Estimates, from a fitted model

# ML-estimated ion-clamped dielectric constant; ML-estimated bulk modulus [GPa]; ML-estimated formation enthalpy [eV/atom]; ML-estimated coefficient of thermal expansion [10⁻⁶ K⁻¹]; ML-estimated band gap energy [electronvolts]
tritin octafluoride (Sn$_3$F$_8$), 2.85 27 -2.47 23 4.56
F$_3$LiMg, 1.89 90 -3.63 20 11.84
Ba$_2$O$_2$S$_2$Si, 3.96 51 -2.70 15 4.51
Br$_6$H$_6$IrO$_{20}$, 3.57 19 -0.28 33 2.28
K2WS4 (Fd-3m), 4.13 16 -1.05 33 2.54
Na15Al3Ge4Se20, 4.58 26 -1.05 22 2.49
CuO$_4$Yb$_2$, 5.5 140 -2.85 11 2.43
Li$_2$O$_4$SiZn, 2.75 100 -2.63 11 6.12